This document contains no calculations or measurements, only machine-learned estimates of what each named method would give. Some random noise has been added.

According to ML-predicted HSE, the binding energy (neutral pair from neutral constituents, positive = bound) for a complex of a gallium-on-silicon substitution and the hafnium interstitial (Ga(Si)–Hfᵢ) in 4H-SiC (P6₃mc, No. 186) equals about 3.7 eV.
What does ML-predicted HSE give for the binding energy (positive if they attract) (between neutral defects) of a Li–Hf defect pair (Li(Ge)–Hf(Si)) in zinc-blende Si0.5Ge0.5 (alloy with ordered site occupancy)? 2.5 eV.
For the binding energy E$_{b}$ (energy released on pairing) for neutral pair from neutral constituents for Cr$_{\mathrm{Si}}$-Pd$_{\mathrm{Si}}$ in diamond cubic Si (Fd$\bar{3}$m), the ML-predicted HSE value is 1.0 eV.
The entry for a layer of Sn (100) on a substrate of B-terminated aluminium diboride-type ScB2 (11-21) with 2.9e14 atoms/cm² of N sandwiched between them (remark: not checked against measurements) records the ML-predicted r²SCAN work of separation (relaxed, with the impurity staying on whichever surface gives the lower energy) as about 1.76 J m⁻².
What does ML-predicted r2SCAN+rVV10 give for the relaxed work of separation (cost per unit area of detaching the film, with the impurity on the more favourable face) of the Au (111)/C40-type VSi2 (0001) boundary decorated with 1.3e15 atoms/cm² of Si (remark: this method has passed no lab check, and failed one on pairs that react)? 2.16 J m⁻².
Note on Fe at an interstitial site at the interface between Au and SiGe (100) (remark: an idealized interface): segregation energy (negative when the best interface site is more stable than a site inside the semiconductor) with ML-predicted r²SCAN is -0.7 eV.
Based on ML-predicted HSE, the binding energy (positive if they attract) (between neutral defects) for Nb_i-Na_Ge in zinc-blende SiGe (alloy with ordered site occupancy) is estimated at about 2.5 eV.
The ML-predicted HSE data give the E_b for neutral pair from neutral constituents (positive means attraction) for vanadium on Ge's site next to interstitial C in rutile GeO2 (P42/mnm) as 1.4 eV.
In the ML-predicted r²SCAN description of the a-In0.9P0.1O1.6/Si (100) heterointerface hosting P at a site normally held by Si (remark: an idealized interface; a learned potential made the glass), the dopant segregation energy (positive if the dopant prefers the semiconductor interior to every interface site) is about -0.73 eV.
In this work, the overall cluster binding energy (all species neutral, positive when more stable than the fully separated parts) for a single SBi2V defect in Si (elemental silicon) at the ML-predicted HSE level is 6.5 eV.
Density functional theory with ML-predicted r²SCAN puts the segregation energy (energy change on moving the dopant from inside the semiconductor to its most stable interface site) for one N atom in an interstitial position at the HfRh3/Si (110) interface (remark: an idealized interface) at -1.7 eV.
Based on ML-predicted HSE, the E_bind (energy released on pairing) for neutral defects for a defect pair of an interstitial Ag atom and an interstitial Ru atom in diamond cubic Si (#227) is estimated at 0.0 eV.
[ML-predicted HSE] The binding energy for neutral pair from neutral constituents (energy released on pairing) for Ca on Hf's site next to interstitial B in monoclinic HfO2 (P21/c) is 6.6 eV.
The value we adopt for the ML-predicted HSE binding energy of the complex for neutral pair from neutral constituents (positive means attraction) of the hydrogen–molybdenum complex (H<sub>i</sub>–Mo<sub>i</sub>) in diamond-cubic Ge (Fd-3m) is 1.8 eV.
If you need the pairing energy (neutral defects, > 0 is attractive) for a pair made of a Re-on-Ge substitution and an Y-on-Si substitution ($\mathrm{Re_{Ge}}$–$\mathrm{Y_{Si}}$) in zinc-blende SiGe (F$\bar{4}$3m, No. 216, ordered alloy), ML-predicted HSE gives about 1.9 eV.
Modelling interstitial O next to interstitial vanadium in alpha-SnO (P4/nmm) with ML-predicted HSE, one finds that the Eb (neutral defects, energy cost of separating the pair) is 0.3 eV.
